Machine-learning estimates for real and hypothetical materials (not simulated directly):

| compound | space group | theory | modulus of rigidity (G) [GPa] |
|---|---|---|---|
| AlSc2Ca | Cmcm | ML-DFT (r2SCAN) | 29.2 |
| HgGa2Te4 | I-4 | ML-DFT (r2SCAN) | 18.2 |
| Nb2NS2 | C2/m | ML-r²SCAN+D4 | 51 |
| Ca5Y15Al4 | Pnma | ML-DFT (r2SCAN) | 24.0 |
| Sc12CS2N | R3m | ML-DFT (r2SCAN) | 37.7 |
| Fe2AlTaHfGe | P-3m1 | ML-DFT (r2SCAN) | 98 |
| Fe6Nb7Th3 | P4mm | ML-DFT (r2SCAN) | 38.2 |
| Nb4NiC2O4 | C2/m | ML-DFT (r2SCAN) | 99 |
| Sn2RhY | Cmcm | ML-DFT (r2SCAN) | 35.9 |
| K2Nb2Ag2Te4O17 | P-1 | ML-DFT (r2SCAN) | 47.0 |
| NiHg2CuO4 | P2/c | ML-r²SCAN+D4 | 23.7 |
| Nb6C3N2 | C2/m | ML-DFT (r2SCAN) | 155 |